Machine-learning estimates, not calculations

## wurtzite GaN (P63mc), single Hf atom replacing Ga next to O at a site normally held by N
ML-predicted HSE06 results
remark: shallow levels aren't counted
energy of the +2/0 transition above the valence band top: 3.06 eV